Machine-learning estimates, not calculations

ML-r²SCAN+rVV10 run on ScGe(001) on top of Hf3Ge2(111) finished: separation work = 2.8 J/m²
ML-r²SCAN+rVV10 run on Pm-3m YPt3(110) on Pm-3m RbAu(110) (remark: this method failed a lab check: work of separation) finished: separation work = 2 J/m²
ML-r²SCAN+rVV10 run on NbAu2(11-20) on top of Ge(100) (remark: this method failed a lab check: work of separation) finished: separation work = 2.3 J/m²
ML-r²SCAN+rVV10 run on La(001)/Ca-terminated CaSnO3(010) (remark: this method failed a lab check: a work of adhesion's change between two substrates) finished: ideal work of separation (W_sep) = 1.3 J/m²
ML-r²SCAN+rVV10 run on Co2AlSi2(0001) on top of CdBr2(0001) [4H polytype] (remark: this method failed a lab check: work of separation) finished: separation work = 0.3 J/m²
ML-r²SCAN+rVV10 run on P21/m TaS3(10-1) on Cmcm NiB(010) finished: separation work = 0.7 J/m²
ML-r²SCAN+rVV10 run on NiAl(110)/MgTiO3(10−14) (remark: this method failed a lab check: a work of adhesion's change between two substrates) finished: ideal work of separation (W_sep) = 1.2 J/m²
ML-r²SCAN+rVV10 run on Zr(0001) on top of RbBr(110) (remark: this method failed a lab check: work of separation) finished: separation work = 0.6 J/m²
ML-r²SCAN+rVV10 run on NbAs(001) on top of InTe(100) finished: separation work = 2.6 J/m²
ML-r²SCAN+rVV10 run on Rh2P(111) on top of ZnSe(110) (remark: this method failed a lab check: work of separation) finished: separation work = 0.9 J/m²
ML-r²SCAN+rVV10 run on TbHg(111) on top of Ta3AlC2(0001) finished: separation work = 3.2 J/m²
ML-r²SCAN+rVV10 run on BaNb4O6(001) on top of SrS2(001) (remark: this method failed a lab check: work of separation) finished: separation work = 2 J/m²